Machine-learning estimates, not calculations

{"compound": "tetragonal SrWO4 (001) deposited on tetragonal BaTe3 (001)", "method": "ML-predicted r2SCAN+rVV10", "ideal work of separation [J/m^2]": 0.34}
{"compound": "Pb (111) in contact with ZrN (001)", "method": "ML-predicted r2SCAN+rVV10", "remark": "this method has passed no lab check, and failed one on pairs that react", "ideal work of separation [J/m^2]": 1.22}
{"compound": "cubic LaS (100) deposited on tetragonal V3B2 (201)", "method": "ML-predicted r2SCAN+rVV10", "ideal work of separation [J/m^2]": 2.12}
{"compound": "monoclinic TaS3 (10-2) deposited on orthorhombic TiP2S6 (110)", "method": "ML-predicted r2SCAN+rVV10", "remark": "this method failed a lab check: work of separation", "ideal work of separation [J/m^2]": 0.34}
{"compound": "Sr(111) on KCl(001) (rock salt structure)", "method": "ML-predicted r2SCAN+rVV10", "remark": "this method failed a lab check: a work of adhesion's change between two substrates", "ideal work of separation [J/m^2]": 0.21}
{"compound": "Hf (0001) in contact with SnO (001)", "method": "ML-predicted r2SCAN+rVV10", "remark": "this method failed a lab check: a work of adhesion's change between two substrates", "ideal work of separation [J/m^2]": 1.55}
{"compound": "tetragonal Pd4S (001) deposited on tetragonal Zr2Si (101)", "method": "ML-predicted r2SCAN+rVV10", "ideal work of separation [J/m^2]": 4.66}
{"compound": "Im-3m Na(100) on P63mc InN(11-20)", "method": "ML-predicted r2SCAN+rVV10", "remark": "this method failed a lab check: work of separation", "ideal work of separation [J/m^2]": 1.22}
{"compound": "rhombohedral LaAlO3 (11-20) deposited on cubic ScNiBi (110)", "method": "ML-predicted r2SCAN+rVV10", "ideal work of separation [J/m^2]": 1.12}
{"compound": "tetragonal TiSb2 (110) deposited on orthorhombic AuSn4 (010)", "method": "ML-predicted r2SCAN+rVV10", "ideal work of separation [J/m^2]": 0.99}
{"compound": "tetragonal MoSi2 (101) deposited on orthorhombic Sr2Si (001)", "method": "ML-predicted r2SCAN+rVV10", "remark": "this method failed a lab check: work of separation", "ideal work of separation [J/m^2]": 1.89}
{"compound": "Fm-3m Ca(111) on P-3m1 Zr5Te6(10-10)", "method": "ML-predicted r2SCAN+rVV10", "ideal work of separation [J/m^2]": 1.47}